Surrogate-model predictions

Within ML-r2SCAN+rVV10, a SnO(001) [P4/nmm]/Sr₂NI(112̄0) [R3̄m] junction is found to have an interfacial work of separation of 0.3 J/m2.

the rock salt-type VC(001)/Ti(0001) interface was studied in ML-r2SCAN+rVV10 (remark: this method has passed no lab check, and failed one on pairs that react), where its interfacial work of separation equals 4.47 J/m2.